Values estimated by a neural network (not calculations):

With ML-r²SCAN, we obtain for PtPd6Mg2 (space group C2/m) an imaginary part of the dielectric constant due to interband transitions at 1 eV of 46.

Calculations on Ca4AuAl (space group C2/c) with ML-r²SCAN yield an imaginary part of the dielectric constant due to interband transitions at 1 eV of 32.